Machine-learning estimates, not calculations

1. hafnon (HfSiO4), Sn on Si's site next to interstitial H: estimated HSE06 (remark: shallow levels aren't counted) -1/-2 transition level relative to the CBM (downward) 0.36 eV
2. wurtzite ZnO in P63mc, Ag_Zn substitutional defect directly beside Co at an interstitial site: ML-estimated HSE06 (remark: shallow levels aren't counted) +1/0 level relative to the VBM 1.89 eV
3. monoclinic HfO2, nearest-neighbour configuration of substitutional C on the Hf site and the S-on-O substitution: estimated HSE06 binding energy with pair and constituents neutral 2.68 eV
4. monoclinic Ga2O3, In_Ga-Li_Ga complex: ML-predicted HSE06 energy lowering upon pairing, In_Ga(0) + Li_Ga(0) → In_Ga–Li_Ga(0) 0.08 eV
5. InGaZnO4 in P2/m, Be replacing an In atom paired with F substituting for O, an ordered alloy: ML-estimated HSE06 binding energy in the neutral charge state 3.04 eV
6. monoclinic ZrO2, Mn on Zr's site next to Zn on Zr's site: ML-estimated HSE06 binding energy (attraction positive) for Mn_Zr(-1) + Zn_Zr(-2) → Mn_Zr–Zn_Zr(-3) -0.09 eV
7. diamond cubic Si in Fd-3m, Co_i interstitial beside silver replacing a silicon atom: surrogate HSE06 charge-neutral pair binding energy 1.4 eV
8. 4H-silicon carbide, substitutional vanadium on the Si site next to a Be interstitial defect: ML-estimated HSE binding energy (positive if they attract) (between neutral defects) 1.3 eV
9. θ-Al2O3, Cu atom occupying an Al site next to a W atom occupying an Al site: ML-HSE06 binding energy of the complex formed via Cu_Al(0) + W_Al(+3) → Cu_Al–W_Al(+3) 0.17 eV
10. cubic indium(III) oxide, gallium-on-oxygen substitution neighboring a vanadium interstitial: ML-estimated hybrid DFT (HSE06) complex binding energy (> 0 is attractive) for (Ga<sub>O</sub>–vanadium<sub>i</sub>)[6+] from Ga<sub>O</sub>[3+] + vanadium<sub>i</sub>[3+] -1.9 eV
11. hcp Ti, vacancy-mediated Hf_Ti (V_Ti partner): estimated r2SCAN migration energy 0.69 eV
12. ZrSiO4 in I41/amd, interstitial arsenic diffusion, zircon-type, charge +3: estimated r2SCAN kinetic barrier to long-range diffusion 1.29 eV
13. wurtzite GaN, Ti in place of one Ga atom paired with interstitial F: surrogate HSE06 (remark: shallow levels aren't counted) ε(+1/0) measured down from the conduction band edge 2.95 eV
14. BeO, -2 state of the S interstitial, wurtzite: ML-r2SCAN migration enthalpy 2.19 eV
15. TiSi2 in Fddd, vacancy-assisted B on Ti sites (with V_Ti), C54: ML-r2SCAN migration barrier 3.32 eV
16. SiGe in F-43m, interstitial Al atoms with charge +3, ordered zinc-blende: estimated r2SCAN migration barrier 1.2 eV
17. wurtzite AlN, Ti on Al's site next to W on Al's site: ML-HSE06 (remark: shallow levels aren't counted) thermodynamic charge transition level (+2/+1) from the valence band 2.81 eV
18. GeO2 in P3121, migration of interstitial Pd, α-quartz, charge +1: ML-r2SCAN diffusion barrier 0.51 eV
19. Y3Al5O12, Ca interstitial in charge state +2, garnet: ML-HSE06 diffusion barrier 0.88 eV
20. Hf0.5Zr0.5O2 in hafnia's polar orthorhombic form, with Hf and Zr in alternate (001) planes, Li_Zr substitution next to substitutional Sr on the Hf sublattice: estimated HSE06 binding energy for all-neutral constituents 1.65 eV
21. A-type La2O3, P on O's site next to interstitial Fe: ML-predicted HSE06 binding energy evaluated at mid-gap 1.07 eV
22. α-quartz SiO2, C_Si-Li_i complex: ML-estimated HSE06 binding energy in the neutral charge state 1.89 eV
23. C, substitutional Pt on the C sublattice diffusing with a C vacancy, q = -2, diamond-cubic: ML-estimated r2SCAN migration barrier 8.19 eV
24. AlAs, diffusing Au interstitials [-1], zinc-blende: ML-predicted r2SCAN migration barrier 0.7 eV